{"formula": "Sb(0001) on Ti-ended Ti5Si3(0001) (Mn5Si3 structure)", "xc": "ML-r²SCAN+rVV10", "remark": "this method failed a lab check", "interfacial cleavage energy [J m-2]": 1.9}
{"formula": "interface between W(110) and FeB-type TiB(210)", "xc": "ML-r²SCAN+rVV10", "remark": "this method failed a lab check", "interfacial cleavage energy [J m-2]": 5.1}
{"formula": "interface between CuPd(110) and fluorite-type CeO₂(110)", "xc": "ML-r²SCAN+rVV10", "remark": "this method failed a lab check", "interfacial cleavage energy [J m-2]": 1.4}
{"formula": "interface between AgMg(110) and C40-type VSi₂(0001)", "xc": "ML-r²SCAN+rVV10", "remark": "this method failed a lab check", "interfacial cleavage energy [J m-2]": 2.1}
{"formula": "interface between Cu(111) and ruthenium diboride-type OsB₂(110)", "xc": "ML-r²SCAN+rVV10", "remark": "this method failed a lab check", "interfacial cleavage energy [J m-2]": 3.5}
{"formula": "interface between W(110) and FeB-type TiSi(001)", "xc": "ML-r²SCAN+rVV10", "remark": "this method failed a lab check", "interfacial cleavage energy [J m-2]": 4.3}
{"formula": "interface between Pt(001) and MoN-terminated δ-MoN-type MoN(112̄0)", "xc": "ML-r²SCAN+rVV10", "remark": "this method failed a lab check", "interfacial cleavage energy [J m-2]": 4.0}
{"formula": "Au(111) on ScPO4(100) (zircon structure)", "xc": "ML-r²SCAN+rVV10", "remark": "this method failed a lab check", "interfacial cleavage energy [J m-2]": 0.5}
{"formula": "interface between Na(110) and rock salt-type BaO(110)", "xc": "ML-r²SCAN+rVV10", "remark": "this method failed a lab check", "interfacial cleavage energy [J m-2]": 0.7}
{"formula": "interface between Ag(001) and rock salt-type LiF(110)", "xc": "ML-r²SCAN+rVV10", "remark": "this method failed a lab check", "interfacial cleavage energy [J m-2]": 0.5}
{"formula": "W(110) on SnO2(110) (rutile structure)", "xc": "ML-r²SCAN+rVV10", "remark": "this method failed a lab check", "interfacial cleavage energy [J m-2]": 2.6}
{"formula": "TiN(001) on Ti-ended Ti5Si3(10−11) (Mn5Si3 structure)", "xc": "ML-r²SCAN+rVV10", "remark": "this method failed a lab check", "interfacial cleavage energy [J m-2]": 2.2}
{"formula": "Os(0001) on AlF3(11−20) (rhombohedral trifluoride structure)", "xc": "ML-r²SCAN+rVV10", "remark": "this method failed a lab check", "interfacial cleavage energy [J m-2]": 0.3}
{"formula": "interface between AgMg(110) and zircon-type ZrSiO₄(100)", "xc": "ML-r²SCAN+rVV10", "remark": "this method failed a lab check", "interfacial cleavage energy [J m-2]": 1.0}
{"formula": "interface between Nb(110) and ζ-Fe2N-type Mo₂C(101)", "xc": "ML-r²SCAN+rVV10", "remark": "this method failed a lab check", "interfacial cleavage energy [J m-2]": 4.7}
{"formula": "interface between CuPd(110) and Al₂O₃(112̄0) (corundum type)", "xc": "ML-r²SCAN+rVV10", "remark": "this method failed a lab check", "interfacial cleavage energy [J m-2]": 1.3}